Output of a DFT surrogate for real and hypothetical materials (not first-principles results)

Si12Sb65Te23 glass (at.%)
functional: ML-r2SCAN with HSE06's shift
remark: a learned potential made the glass; this method failed a lab check
predicted optical band gap (Tauc): 0.28 eV

(0001) MoAs3 surface [R-3m]
functional: ML-r2SCAN
surface energy σ: 0.56 J m⁻²